Surrogate-model predictions for real and hypothetical materials

Within ML-r2SCAN with hybrid band edges, WSe2 monolayer covered by a-Nb2Si2O9 (remark: a learned potential made the glass; this method failed a lab check) is found to have a barrier height for electrons going from the semiconductor to the insulator of -0.03 eV.